ZnHfTeO6 [P42nm] by ML-r2SCAN -> vibrational free energy (600 K) -42 meV/atom
LuAlSe3 [No. 162] by ML-r2SCAN+rVV10 -> vibrational free energy (600 K) -170 meV/atom
La2MgGe2 [No. 127] by ML-r2SCAN -> vibrational free energy (600 K) -187 meV/atom
Te3SO8 [No. 2] by ML-r2SCAN+rVV10 -> vibrational free energy (600 K) -57 meV/atom
LuScTeWI2O7 [No. 163] by ML-r2SCAN -> vibrational free energy (600 K) -95 meV/atom
Sr2AuGe [No. 225] by ML-r2SCAN+rVV10 -> vibrational free energy (600 K) -259 meV/atom
In5As3S3 [No. 25] by ML-r2SCAN -> vibrational free energy (600 K) -179 meV/atom
Ba3AlSb3 [No. 64] by ML-r2SCAN+rVV10 -> vibrational free energy (600 K) -235 meV/atom
NaSb [Cmcm] by ML-r2SCAN -> vibrational free energy (600 K) -226 meV/atom
vanadium monosulfide [No. 187] by ML-r2SCAN -> vibrational free energy (600 K) -66 meV/atom
lead(II) arsenite [No. 14] by ML-r2SCAN -> vibrational free energy (600 K) -94 meV/atom
LaInP2S6 [No. 4] by ML-r2SCAN -> vibrational free energy (600 K) -136 meV/atom
Cd2Si3Cl [P63mc] by ML-r2SCAN -> vibrational free energy (600 K) -147 meV/atom
Ba2NiRhO6 [No. 87] by ML-r2SCAN+U -> vibrational free energy (600 K) -84 meV/atom
LiMn(BO3)2 [No. 157] by ML-r2SCAN -> vibrational free energy (600 K) 20 meV/atom
BaV2Sn2 [P-3m1] by ML-r2SCAN+rVV10 -> vibrational free energy (600 K) -191 meV/atom
Ca4Nb2O9 [P-3c1] by ML-r2SCAN -> vibrational free energy (600 K) -48 meV/atom
ZrGeSb [No. 129] by ML-r2SCAN -> vibrational free energy (600 K) -164 meV/atom
CoAs2O4 [No. 84] by ML-r2SCAN+U -> vibrational free energy (600 K) -60 meV/atom
In4CoOs2O10 [P21/c] by ML-r2SCAN+U -> vibrational free energy (600 K) -63 meV/atom
NaLuSe2 [R-3m] by ML-r2SCAN -> vibrational free energy (600 K) -190 meV/atom
NaNbO3 [Pna21] by ML-r2SCAN -> vibrational free energy (600 K) -61 meV/atom
Ca6BiFe(BO3)6 [R-3] by ML-r2SCAN+U -> vibrational free energy (600 K) -14 meV/atom
Er2SiO4S [No. 57] by ML-r2SCAN -> vibrational free energy (600 K) -47 meV/atom